Output of a DFT surrogate for materials that may not exist (not first-principles results):

ML-r2SCAN gives Sr2NiAl7 (P-4m2) an imaginary dielectric function ε2 (interband only) at 5 eV of 5.1.

ML-r2SCAN predicts that Sr2Mn2Ga9SnAu10 (#129) has an imaginary dielectric function ε2 (interband only) at 5 eV of 5.2.

ML-r2SCAN predicts that MgTiCu2 (#225) has an imaginary dielectric function ε2 (interband only) at 5 eV of 10.

ML-r2SCAN predicts that ZnCo5CuAu (#123) has an imaginary dielectric function ε2 (interband only) at 5 eV of 5.6.

ML-r2SCAN predicts that SrAl2SnSi (#156) has an imaginary dielectric function ε2 (interband only) at 5 eV of 8.1.

ML-r2SCAN predicts that Ca2Cu3GaSn4 (#115) has an imaginary dielectric function ε2 (interband only) at 5 eV of 6.3.

ML-r2SCAN gives Mg2Sc2Ga (C2/c) an imaginary dielectric function ε2 (interband only) at 5 eV of 7.0.

ML-r2SCAN predicts that SrNi3Si2 (#194) has an imaginary dielectric function ε2 (interband only) at 5 eV of 6.3.